Machine-learning estimates, not calculations

Compound; Space group; Case; Theory; Result
4H-SiC; P63mc; V_C-K_i complex; ML-estimated HSE06; binding energy associated with v_C(+1) + K_i(+1) → v_C–K_i(+2) 0.63 eV
monoclinic HfO2; P21/c; F_O-P_O pair; ML-predicted HSE06; charge-conserving binding energy for F_O(+1) + P_O(-1) → F_O–P_O(0) 0.52 eV
diamond cubic Si; -; Mo on Si's site next to N on Si's site; ML-predicted HSE06; energy lowering upon pairing, Mo_Si(+1) + N_Si(0) → Mo_Si–N_Si(+1) 2.05 eV
wurtzite GaN; -; extra Cl atom between lattice sites with P occupying one N site as its nearest neighbour; estimated HSE06; binding energy (Fermi level at the valence band's top) 0.37 eV
Hf0.5Zr0.5O2 in hafnia's polar orthorhombic form, with Hf and Zr in alternate (001) planes; -; complex of a Mg atom occupying a Hf site and a H atom at an interstitial site; ML-HSE06; binding energy (attraction positive) for Mg_Hf(-2) + H_i(-1) → Mg_Hf–H_i(-3) -0.03 eV
alpha-Al2O3; R-3c; single Sc atom replacing Al paired with interstitial Cu at nearest-neighbour distance; estimated HSE06; binding energy of the +2 complex 0.25 eV